Estimates for ideal, clean interfaces

{"formula": "zirconium dodecaboride (111) covered by tantalum disulfide (0001)", "xc": "estimated r²SCAN+rVV10", "work of separation [J/m²]": 1.49}
{"formula": "magnesium aluminate (100) covered by tetraindium triselenide (010)", "xc": "estimated r²SCAN+rVV10", "work of separation [J/m²]": 0.97}
{"formula": "KHoS2 (10-14) covered by LaMg (110)", "xc": "estimated r²SCAN+rVV10", "remark": "this method failed a lab check: work of separation", "work of separation [J/m²]": 1.21}
{"formula": "Bi2GeTe4 (0001) covered by Na3OCl (110)", "xc": "estimated r²SCAN+rVV10", "work of separation [J/m²]": 0.36}
{"formula": "RbHoSe2 (10-14) covered by chromium aluminum carbide (0001)", "xc": "estimated r²SCAN+rVV10", "remark": "this method failed a lab check: work of separation", "work of separation [J/m²]": 1.59}
{"formula": "platinum diselenide (0001) covered by beryllium (0001)", "xc": "estimated r²SCAN+rVV10", "work of separation [J/m²]": 0.5}
{"formula": "Ti2GaN (0001) covered by zirconium dihydride (101)", "xc": "estimated r²SCAN+rVV10", "work of separation [J/m²]": 3.28}
{"formula": "praseodymium oxychloride (001) covered by VNi3 (001)", "xc": "estimated r²SCAN+rVV10", "remark": "this method failed a lab check: work of separation", "work of separation [J/m²]": 0.82}
{"formula": "zinc tin phosphide (110) covered by copper indium sulfide (110)", "xc": "estimated r²SCAN+rVV10", "work of separation [J/m²]": 1.58}
{"formula": "R-3c Zr3O(0001) on Fm-3m Pt(111)", "xc": "estimated r²SCAN+rVV10", "work of separation [J/m²]": 5.78}
{"formula": "silver sulfate (111) covered by yttrium monosilicide (010)", "xc": "estimated r²SCAN+rVV10", "remark": "this method failed a lab check: work of separation", "work of separation [J/m²]": 2.38}
{"formula": "P-43m Cu3VSe4(110) on P31c Si3N4(10-10)", "xc": "estimated r²SCAN+rVV10", "work of separation [J/m²]": 1.4}
{"formula": "Sc(0001) on PbWO4(001) (scheelite structure)", "xc": "estimated r²SCAN+rVV10", "remark": "this method failed a lab check: a work of adhesion's change between two substrates", "work of separation [J/m²]": 2.69}
{"formula": "zinc selenide (110) covered by scandium monoselenide (100)", "xc": "estimated r²SCAN+rVV10", "remark": "this method failed a lab check: work of separation", "work of separation [J/m²]": 0.63}
{"formula": "sodium oxide (111) covered by yttrium oxyfluoride (0001)", "xc": "estimated r²SCAN+rVV10", "work of separation [J/m²]": 0.8}
{"formula": "calcium fluoride (111) covered by V3Sb (111)", "xc": "estimated r²SCAN+rVV10", "remark": "this method failed a lab check: work of separation", "work of separation [J/m²]": 1.52}